{"compound": "MoPdO4", "space_group": "C2/c", "method": "ML-r2SCAN+U", "bulk modulus K [GPa]": 21.4}
{"compound": "CaSr2F6", "space_group": "Immm", "method": "ML-r2SCAN+rVV10", "bulk modulus K [GPa]": 82}